Machine-learning estimates, not calculations

ML-predicted HSE06 gives a defect pair of an interstitial chlorine atom and a zinc substitutional on calcium in cubic CaF₂ a binding energy (positive if they attract) (Fermi level at mid-gap) of 0.83 eV.